4H-SiC (000-1) with a TaAl3 overlayer by ML-r2SCAN → interface energy 1.73 J/m²
6H-SiC (0001) with a ScB2 overlayer by ML-r2SCAN → interface energy 0.78 J/m²
GaAs (110) with a ZrMo2 overlayer by ML-r2SCAN → interface energy 0.18 J/m²
BAs (001) with a RhO2 overlayer by ML-r2SCAN → interface energy -3.44 J/m²
BeCu on BP(001) by ML-r2SCAN → interface energy 1.55 J/m²
BeTe (001) with a ScCu2Ga overlayer by ML-r2SCAN → interface energy -0.03 J/m²
BAs (110) with a NiB overlayer by ML-r2SCAN → interface energy 1.47 J/m²
diamond (100) with an AuCu overlayer by ML-r2SCAN → interface energy 4.56 J/m²
AlGaN2 (000-1) with a Nb3Ge overlayer by ML-r2SCAN → interface energy 0.57 J/m²
AlAs (001) with an YCu2 overlayer by ML-r2SCAN → interface energy -0.45 J/m²
AlGaN2 (0001) with a V3Sb overlayer by ML-r2SCAN → interface energy 0.92 J/m²
Ge (111) with a Gd3Si5 overlayer by ML-r2SCAN → interface energy -0.25 J/m²
BeTe (001) with a VNi2 overlayer by ML-r2SCAN → interface energy 1.40 J/m²
TaCo2Ga on α-Ga2O3(0001) by ML-r2SCAN → interface energy 1.42 J/m²
TiRu on In2AsP(110) by ML-r2SCAN → interface energy 0.80 J/m²
AlSb (001) with an ErAu overlayer by ML-r2SCAN → interface energy 0.15 J/m²